ML-r²SCAN+rVV10 predicts that CdCrO4 (cadmium(II) chromate) (#82) has an estimated band gap of 2.77 eV.